According to ML-r²SCAN, YInO4 (C2/c) (calculated at 300 K) has a lattice thermal conductivity without isotope scattering of 7 W m-1 K-1.